Surrogate-model predictions

| crystal | functional | remark | work of separation W_sep [J/m²] |
|---|---|---|---|
| TiAl(101)/HfO₂(001) (baddeleyite type) interface | surrogate r2SCAN+rVV10 | this method failed a lab check: a work of adhesion's change between two substrates | 1.96 |
| ErMg(100) on Si₃Ge(110) [diamond structure (100)] | surrogate r2SCAN+rVV10 | this method failed a lab check: work of separation | 3.46 |
| RbErO₂(0001) on K₃P(101̄0) | surrogate r2SCAN+rVV10 | - | 0.49 |
| Nb₅Se₄(100) on TaON(100) | surrogate r2SCAN+rVV10 | this method failed a lab check: work of separation | 1.15 |
| CuAl(112̄) on InOF(101) | surrogate r2SCAN+rVV10 | this method failed a lab check: work of separation | 1.7 |
| Fm-3m Al(111) on Fm-3m Ni(110) | surrogate r2SCAN+rVV10 | - | 4.62 |
| cubic CdS(110) on LiAlGe(110) | surrogate r2SCAN+rVV10 | - | 1.58 |
| La₂O₂S(011̄1) on Ba₂NF(101̄4) | surrogate r2SCAN+rVV10 | - | 0.9 |
| Ti₅Se₄(110) on CaO(100) | surrogate r2SCAN+rVV10 | this method failed a lab check: work of separation | 0.96 |
| Pm-3m LaZn(110) on Pm-3m SrMg(100) | surrogate r2SCAN+rVV10 | - | 1.49 |
| I4/mmm In(101) on P63/mmc TiSe(10-10) | surrogate r2SCAN+rVV10 | - | 0.79 |
| ZrSi(001) on 1T'-MoTe₂(001) | surrogate r2SCAN+rVV10 | - | 0.98 |